Estimated by a model fitted to DFT

crystal; functional; remark; result
Fm-3m Ca(100) on F-43m VFeSb(100); estimated r2SCAN+rVV10; this method failed a lab check: work of separation; work per unit area to separate the interface into two free surfaces 2.25 J/m^2
Ni₃Si (110) [Pm3̄m] covered by Li (111) [Im3̄m]; estimated r2SCAN+rVV10; -; work per unit area to separate the interface into two free surfaces 2.72 J/m^2
RbDyO₂ (0001) [R3̄m] covered by Si (110) [Fd3̄m]; estimated r2SCAN+rVV10; -; work per unit area to separate the interface into two free surfaces 0.34 J/m^2
Al (110) [Fm3̄m] covered by Hf₅Ge₃ (101̄1) [P6₃/mcm]; estimated r2SCAN+rVV10; -; work per unit area to separate the interface into two free surfaces 2.83 J/m^2
Fm-3m CaF2(111) on Pnnm InS(010); estimated r2SCAN+rVV10; -; work per unit area to separate the interface into two free surfaces 0.45 J/m^2
Ca₄As₂O (101) [I4/mmm] covered by SrMg₂Sb₂ (0001) [P3̄m1]; estimated r2SCAN+rVV10; -; work per unit area to separate the interface into two free surfaces 1.13 J/m^2
UO₃ (100) [Pm3̄m] covered by AgBr (100) [Fm3̄m]; estimated r2SCAN+rVV10; -; work per unit area to separate the interface into two free surfaces 0.47 J/m^2
P-3m1 Ag2F(01-11) on I4/mmm Na2HgO2(001); estimated r2SCAN+rVV10; this method failed a lab check: work of separation; work per unit area to separate the interface into two free surfaces 0.47 J/m^2
Pm-3n V3Sn(111) on P63/mmc Ho(0001); estimated r2SCAN+rVV10; -; work per unit area to separate the interface into two free surfaces 3.32 J/m^2
LaCu₂ (101̄1) [P6/mmm] covered by HfGe₂ (010) [Cmcm]; estimated r2SCAN+rVV10; -; work per unit area to separate the interface into two free surfaces 2.62 J/m^2
I41/a BaWO4(112) on Ibam Ba2ZnSb2(011); estimated r2SCAN+rVV10; -; work per unit area to separate the interface into two free surfaces 0.63 J/m^2
Ba (110) bonded to GeO₂ (100) (rutile type); estimated r2SCAN+rVV10; this method failed a lab check: a work of adhesion's change between two substrates; reversible work per unit area to separate the interface into two free surfaces 2.09 J/m^2
F-43m NiMnSb(111) on Fm-3m Cu(100); estimated r2SCAN+rVV10; -; work per unit area to separate the interface into two free surfaces 2.82 J/m^2
Na (110) bonded to anti-CdI2-type Ta₂C (0001); estimated r2SCAN+rVV10; this method has passed no lab check, and failed one on pairs that react; reversible work per unit area to separate the interface into two free surfaces 1.43 J/m^2
P63/mmc Re(10-11) on R-3m GeSb2Te4(0001); estimated r2SCAN+rVV10; this method failed a lab check: work of separation; work per unit area to separate the interface into two free surfaces 1.76 J/m^2
CuInS₂ (110) [I4̄2d] covered by Sc₂Se₃ (001) [Fddd]; estimated r2SCAN+rVV10; -; work per unit area to separate the interface into two free surfaces 1.18 J/m^2